Approximate values from a learned model for known or invented materials

Formula  Space group  Case  Method  Result
orthorhombic Sr<sub>2</sub>GaAlSe<sub>5</sub>  Cmc2<sub>1</sub>  at 300 K  ML-r²SCAN+rVV10  isotopically pure lattice thermal conductivity 1.32 W/(m K)
monoclinic Rb<sub>4</sub>Mg<sub>2</sub>UCuSiS<sub>9</sub>  Cc  at 300 K  ML-r²SCAN+rVV10  isotopically pure lattice thermal conductivity 0.63 W/(m K)
tetragonal YScRh<sub>2</sub>Te<sub>2</sub>  I-42d  at 300 K  ML-r²SCAN+rVV10  isotopically pure lattice thermal conductivity 5.5 W/(m K)
Ag2GaBO4  I-4  at 300 K  ML-r2SCAN meta-GGA  isotopically pure lattice thermal conductivity 1.59 W/(m K)
triclinic Sr<sub>2</sub>Cu<sub>2</sub>BrClO<sub>3</sub>  P-1  at 300 K  ML-r2SCAN meta-GGA  isotopically pure lattice thermal conductivity 2.21 W/(m K)
orthorhombic Cs<sub>2</sub>K<sub>3</sub>Be<sub>5</sub>As<sub>5</sub>  Cmc2<sub>1</sub>  at 300 K  ML-r²SCAN+rVV10  isotopically pure lattice thermal conductivity 1.87 W/(m K)
Li2ZnSiTe4  I-4  -  ML-r2SCAN meta-GGA  mean lattice thermal conductivity with one isotope of each element at 300 K by the Boltzmann equation in r2SCAN 4.5 W/(m K)
monoclinic In<sub>2</sub>Te<sub>2</sub>Se  Cc  at 300 K  ML-r²SCAN+rVV10  isotopically pure lattice thermal conductivity 1.73 W/(m K)
tetragonal MgBeSe<sub>2</sub>  I-42d  at 300 K  ML-r²SCAN+rVV10  isotopically pure lattice thermal conductivity 21.7 W/(m K)
orthorhombic K<sub>2</sub>CrO<sub>4</sub>  Pnma  -  ML-r2SCAN meta-GGA  mean lattice thermal conductivity with one isotope of each element at 300 K by the Boltzmann equation in r2SCAN 0.72 W/(m K)
monoclinic Zr<sub>8</sub>WMo<sub>15</sub>O<sub>64</sub>  Cm  at 300 K  ML-r2SCAN meta-GGA  isotopically pure lattice thermal conductivity 1.00 W/(m K)
Pd3SnO8  R-3m  temperature: 300  ML-r2SCAN meta-GGA  mean lattice thermal conductivity with one isotope of each element at 300 K by the Boltzmann equation in r2SCAN 51 W/(m K)
TiGeSe6  C2/m  at 300 K  ML-r²SCAN+rVV10  isotopically pure lattice thermal conductivity 2.72 W/(m K)
monoclinic RbMgSi<sub>4</sub>As<sub>5</sub>  P2<sub>1</sub>  -  ML-r²SCAN+rVV10  mean lattice thermal conductivity with one isotope of each element at 300 K by the Boltzmann equation in r2SCAN 2.25 W/(m K)
hexagonal La<sub>2</sub>CSe  P6<sub>3</sub>/mmc  temperature: 300  ML-r2SCAN meta-GGA  mean lattice thermal conductivity with one isotope of each element at 300 K by the Boltzmann equation in r2SCAN 3.9 W/(m K)
Mg2GaPN4  Pmn21  at 300 K  ML-r2SCAN meta-GGA  isotopically pure lattice thermal conductivity 48 W/(m K)
cubic Ag<sub>3</sub>Sn<sub>5</sub>Sb<sub>6</sub>  I-43m  temperature: 300  ML-r²SCAN+rVV10  mean lattice thermal conductivity with one isotope of each element at 300 K by the Boltzmann equation in r2SCAN 0.44 W/(m K)
triclinic NdZnGeSbMoO<sub>6</sub>  P-1  at 300 K  ML-r2SCAN meta-GGA  isotopically pure lattice thermal conductivity 2.73 W/(m K)
tetragonal Au<sub>2</sub>ZnO<sub>4</sub>  I4<sub>1</sub>/a  at 300 K  ML-r2SCAN meta-GGA  isotopically pure lattice thermal conductivity 6.3 W/(m K)
hexagonal Na<sub>2</sub>LiP  P6<sub>3</sub>/mmc  at 300 K  ML-r2SCAN meta-GGA  isotopically pure lattice thermal conductivity 2.60 W/(m K)
trigonal TmSnSbO<sub>6</sub>  P312  -  ML-r2SCAN meta-GGA  mean lattice thermal conductivity with one isotope of each element at 300 K by the Boltzmann equation in r2SCAN 14.3 W/(m K)
LiMg4RhF12  Cmm2  at 300 K  ML-r2SCAN meta-GGA  isotopically pure lattice thermal conductivity 5.7 W/(m K)
orthorhombic BaTa<sub>2</sub>O<sub>6</sub>  Cmcm  -  ML-r2SCAN meta-GGA  mean lattice thermal conductivity with one isotope of each element at 300 K by the Boltzmann equation in r2SCAN 3.3 W/(m K)
orthorhombic Ba<sub>2</sub>CdNpS<sub>5</sub>  Cmc2<sub>1</sub>  -  ML-r²SCAN+rVV10  mean lattice thermal conductivity with one isotope of each element at 300 K by the Boltzmann equation in r2SCAN 1.87 W/(m K)
Sc2(TeO3)3  C2/c  at 300 K  ML-r2SCAN meta-GGA  isotopically pure lattice thermal conductivity 2.41 W/(m K)
tetragonal MgBe<sub>8</sub>Hg<sub>3</sub>P<sub>12</sub>  P42<sub>1</sub>2  at 300 K  ML-r2SCAN meta-GGA  isotopically pure lattice thermal conductivity 4.0 W/(m K)
orthorhombic Cs<sub>2</sub>Mg<sub>3</sub>S<sub>4</sub>  Ibam  -  ML-r²SCAN+rVV10  mean lattice thermal conductivity with one isotope of each element at 300 K by the Boltzmann equation in r2SCAN 1.81 W/(m K)
MgZn2N2  P-3m1  at 300 K  ML-r2SCAN meta-GGA  isotopically pure lattice thermal conductivity 3.7 W/(m K)
YBi3Ge3Se9S3  R3c  temperature: 300  ML-r2SCAN meta-GGA  mean lattice thermal conductivity with one isotope of each element at 300 K by the Boltzmann equation in r2SCAN 0.41 W/(m K)
tetragonal BaSr<sub>3</sub>Sb<sub>2</sub>O  I4mm  at 300 K  ML-r²SCAN+rVV10  isotopically pure lattice thermal conductivity 2.60 W/(m K)
triclinic PbP<sub>2</sub>O<sub>7</sub>  P-1  at 300 K  ML-r2SCAN meta-GGA  isotopically pure lattice thermal conductivity 1.98 W/(m K)
monoclinic KFe(SeO<sub>4</sub>)<sub>2</sub>  C2/m  at 300 K  ML-r²SCAN+U  isotopically pure lattice thermal conductivity 1.36 W/(m K)